Throughout this document, values are a machine-learned model's estimates of what the named functional would produce, not calculations or measurements. Some random noise has been added.

As for one Mg atom in place of a host Ge atom located at the Ge(111)/Ca5Si3 boundary (remark: an idealized interface), the solute segregation energy (energy with the dopant at its preferred interface site less that with it in the semiconductor) with ML-predicted r2SCAN comes out at -1.0 eV.
For a system consisting of Pt(111)/polar orthorhombic hafnia-type ZrO2(210) with 8.6 atoms of N per square nanometre between film and substrate (remark: not checked against measurements), the ML-predicted r2SCAN interfacial work of separation is about 0.12 J/m2.
Here the defect-defect binding energy for an extra Zr atom between lattice sites directly beside substitutional Se on the Si site in SiGe (F-43m) (remark: all defects neutral) is given by ML-predicted HSE06 as about 1.1 eV.
The ML-predicted HSE06 attachment energy (one extra neutral interstitial joining a neutral cluster, positive if bound) for silicon containing an extra C atom between lattice sites attached to the Ga4V cluster is about 3.97 eV.
In this work, the pair binding strength (energy by which the neutral pair lies below its separate neutral constituents) for the first-neighbour pair formed by Pd on the N sublattice and one Ga atom in place of a host Si atom in Si2N2O at the ML-predicted HSE06 level is 1.59 eV.
At the ML-predicted HSE06 level, the binding energy (energy released when two neutral defects form a neutral pair) for the nearest-neighbour pair of one Y atom in place of a host Zr atom and C substituting for O in Hf0.5Zr0.5O2 in hafnia's polar orthorhombic form, with Hf and Zr in alternate (001) planes is about 1.4 eV.
With exchange and correlation described by ML-predicted r2SCAN, the interface segregation energy (referenced to the dopant inside the semiconductor, negative if the best interface site attracts it) for one Sc atom in an interstitial position at the junction of ZrGe and Si(111) (remark: an idealized interface) is about -1.5 eV.
Here the complex binding energy (sum of the two neutral formation energies minus that of the neutral pair) for monolayer WSe2 with Pt occupying one W site sitting right next to an added Li atom on top of the layer is given by ML-predicted HSE06 as 2.1 eV.
We report the ML-predicted r2SCAN relaxed work of adhesion for the interface between Sb(0001) and B-ended ScB2(11-21) (aluminium diboride structure) containing H impurities at 1.1e15 cm⁻² (remark: not checked against measurements) as 0.0 J/m².
